Estimates for ideal, clean interfaces

ML-predicted r²SCAN+rVV10 predicts that Pm-3m RuAl(110) on P4/nmm LaOF(100) (remark: this method failed a lab check: work of separation) has an interfacial work of separation of 1.3 J m⁻². ML-predicted r²SCAN+rVV10 predicts that Immm Li2PdO2(011) on C2/m BaBiO3(10-1) has an interfacial work of separation of 0.9 J m⁻². ML-predicted r²SCAN+rVV10 predicts that cubic Y2C3(110) on top of tetragonal Cu2ZnSiTe4(110) (remark: this method failed a lab check: work of separation) has an interfacial work of separation of 2 J m⁻². ML-predicted r²SCAN+rVV10 gives trigonal PtSe2(0001) on top of rhombohedral NaBiO3(0001) (remark: this method failed a lab check: work of separation) an interfacial work of separation of 0.3 J m⁻². ML-predicted r²SCAN+rVV10 predicts that cubic Ta(110) on top of orthorhombic OsSb2(110) (remark: this method failed a lab check: work of separation) has an interfacial work of separation of 2.8 J m⁻². ML-predicted r²SCAN+rVV10 predicts that cubic LiGa(110) on top of orthorhombic YScO3(100) (remark: this method failed a lab check: work of separation) has an interfacial work of separation of 1.1 J m⁻². ML-predicted r²SCAN+rVV10 gives hexagonal Zn(10-10) on top of cubic Pd(111) an interfacial work of separation of 4.1 J m⁻². ML-predicted r²SCAN+rVV10 predicts that the Rh(111)–Ta-terminated Ta2N(10−11) interface (remark: this method has passed no lab check, and failed one on pairs that react) has an interfacial work of separation of 5.7 J m⁻². ML-predicted r²SCAN+rVV10 predicts that cubic ZnSe2(100) on top of cubic RbF(100) has an interfacial work of separation of 0.2 J m⁻². ML-predicted r²SCAN+rVV10 predicts that Pm-3m YAg(110) on R-3m NaN3(01-12) (remark: this method failed a lab check: work of separation) has an interfacial work of separation of 0.7 J m⁻². ML-predicted r²SCAN+rVV10 predicts that R-3 Mo3Te4(10-11) on Cmcm TiSi2(010) has an interfacial work of separation of 1.7 J m⁻². ML-predicted r²SCAN+rVV10 predicts that cubic CuAu3(100) on top of hexagonal Tc(0001) has an interfacial work of separation of 3.8 J m⁻². ML-predicted r²SCAN+rVV10 gives the NiAl(110)–corundum-type In2O3(11−20) interface (remark: this method failed a lab check: a work of adhesion's change between two substrates) an interfacial work of separation of 1.9 J m⁻². ML-predicted r²SCAN+rVV10 gives P63mc CdS(0001)A on R-3m GaGeTe(0001) an interfacial work of separation of 0.2 J m⁻². ML-predicted r²SCAN+rVV10 predicts that trigonal SiTe2(10-10) on top of cubic MgSe(100) (remark: this method failed a lab check: work of separation) has an interfacial work of separation of 0.2 J m⁻². ML-predicted r²SCAN+rVV10 gives the Rh(111)–Re-terminated ReB2(0001) interface (remark: this method has passed no lab check, and failed one on pairs that react) an interfacial work of separation of 5.4 J m⁻². ML-predicted r²SCAN+rVV10 predicts that tetragonal Mo5Si3(110) on top of hexagonal Ti(10-10) has an interfacial work of separation of 5 J m⁻². ML-predicted r²SCAN+rVV10 gives tetragonal Mo2B(001) on top of cubic Ac(100) an interfacial work of separation of 2.9 J m⁻². ML-predicted r²SCAN+rVV10 gives Ca(001) on InTaO4(−111) (wolframite structure) (remark: this method failed a lab check: a work of adhesion's change between two substrates) an interfacial work of separation of 2.6 J m⁻². ML-predicted r²SCAN+rVV10 predicts that Fm-3m Li2O(111) on Pca21 CoAsS(100) has an interfacial work of separation of 0.4 J m⁻². ML-predicted r²SCAN+rVV10 gives Pnma IrSi(010) on P6/mmm VB2(10-11) an interfacial work of separation of 3.3 J m⁻². ML-predicted r²SCAN+rVV10 predicts that monoclinic MoO2(010) on top of cubic PaIr3(100) has an interfacial work of separation of 2.4 J m⁻². ML-predicted r²SCAN+rVV10 predicts that cubic Ir(111) on top of hexagonal Ti3SiC2(0001) has an interfacial work of separation of 6.3 J m⁻². ML-predicted r²SCAN+rVV10 gives tetragonal Nb3Si2(110) on top of cubic Ge(110) (remark: this method failed a lab check: work of separation) an interfacial work of separation of 3.3 J m⁻².